CdWF6 (P1, no. 1) was studied in ML-r²SCAN+U, where its rate of change of the band gap with pressure equals -9 meV/GPa.
B12H8AgGe3O3S (P-1, no. 2) was studied in ML-r²SCAN+rVV10, where its rate of change of the band gap with pressure equals -56 meV/GPa.
Ca2SnMoO6 (C2/m) was studied in ML-r²SCAN+U, where its rate of change of the band gap with pressure equals 1 meV/GPa.
Pb3B10GeO20 (C222, no. 21) was studied in ML-DFT-r2SCAN, where its rate of change of the band gap with pressure equals 3 meV/GPa.
Within ML-r²SCAN+rVV10, Sc8Te3S9 (P-1, no. 2) is found to have a rate of change of the band gap with pressure of -63 meV/GPa.
YIn7Ti6O24 (P1, no. 1) was studied in ML-DFT-r2SCAN, where its rate of change of the band gap with pressure equals 18 meV/GPa.
HfTeS4 (C2/m) was studied in ML-r²SCAN+rVV10, where its rate of change of the band gap with pressure equals -75 meV/GPa.
Within ML-DFT-r2SCAN, Sr4O4Te3 (Amm2) is found to have a rate of change of the band gap with pressure of 13 meV/GPa.
rubidium hexafluorohafnate (Rb2HfF6) (P-3m1, no. 164) was studied in ML-DFT-r2SCAN, where its rate of change of the band gap with pressure equals 114 meV/GPa.
Within ML-r²SCAN+rVV10, Rb2AgSbSe4 (P2_1/c, no. 14) is found to have a rate of change of the band gap with pressure of 9 meV/GPa.
BaClF (P4/nmm) was studied in ML-r²SCAN+rVV10, where its rate of change of the band gap with pressure equals -43 meV/GPa.
Within ML-r²SCAN+U, Mg9Zn5Ni10O24 (P2_12_12, no. 18) is found to have a rate of change of the band gap with pressure of 21 meV/GPa.
Within ML-DFT-r2SCAN, Mg2ZnO3 (Cc, no. 9) is found to have a rate of change of the band gap with pressure of 28 meV/GPa.
BaTi9Cd2PbO20 (P3m1, no. 156) was studied in ML-r²SCAN+U, where its rate of change of the band gap with pressure equals -12 meV/GPa.
Within ML-DFT-r2SCAN, SrCd5S6 (C2/m, no. 12) is found to have a rate of change of the band gap with pressure of 44 meV/GPa.
Within ML-r²SCAN+U, Sr3Mn8Tl2O19 (C2/m, no. 12) is found to have a rate of change of the band gap with pressure of -10 meV/GPa.
Within ML-r²SCAN+U, magnesium hexafluorostannate (MgSnF6) (R-3, no. 148) is found to have a rate of change of the band gap with pressure of 43 meV/GPa.
Within ML-DFT-r2SCAN, Ba2Ca2Sb6O19 (I23, no. 197) is found to have a rate of change of the band gap with pressure of 65 meV/GPa.
Within ML-r²SCAN+rVV10, BaAuSbTe3 (P2_1/m, no. 11) is found to have a rate of change of the band gap with pressure of 54 meV/GPa.
Ba3Sr2Ca4Mg3Si6O24 (P3, no. 143) was studied in ML-DFT-r2SCAN, where its rate of change of the band gap with pressure equals 58 meV/GPa.
Within ML-r²SCAN+U, cobalt pyroarsenate (Co2As2O7) (P-1, no. 2) is found to have a rate of change of the band gap with pressure of 7 meV/GPa.
Within ML-DFT-r2SCAN, Hg4GeS6 (Cc, no. 9) is found to have a rate of change of the band gap with pressure of 12 meV/GPa.
ZnAlGaTeSe3 (P1, no. 1) was studied in ML-r²SCAN+rVV10, where its rate of change of the band gap with pressure equals 58 meV/GPa.
MgSn2F6 (P-3, no. 147) was studied in ML-r²SCAN+U+rVV10, where its rate of change of the band gap with pressure equals -151 meV/GPa.
sodium antimonate (NaSbO3) (P-31c, no. 163) was studied in ML-r²SCAN+rVV10, where its rate of change of the band gap with pressure equals 47 meV/GPa.
Within ML-DFT-r2SCAN, La2ScGeO6 (R-3) is found to have a rate of change of the band gap with pressure of -17 meV/GPa.
NaBa3CaSiS4 (I-4) was studied in ML-r²SCAN+rVV10, where its rate of change of the band gap with pressure equals -39 meV/GPa.
Within ML-r²SCAN+U, RaBi2FeO6 (R3, no. 146) is found to have a rate of change of the band gap with pressure of 0 meV/GPa.
Within ML-DFT-r2SCAN, Y3LuO6 (R-3, no. 148) is found to have a rate of change of the band gap with pressure of 27 meV/GPa.
Within ML-r²SCAN+rVV10, C2H3RbN4O4 (P21/c) is found to have a rate of change of the band gap with pressure of -41 meV/GPa.
Within ML-DFT-r2SCAN, Ca2Hf4P2Ir2O19 (P-1, no. 2) is found to have a rate of change of the band gap with pressure of 12 meV/GPa.
Within ML-r²SCAN+rVV10, C2H14N6O6P2Cd (Fdd2) is found to have a rate of change of the band gap with pressure of 67 meV/GPa.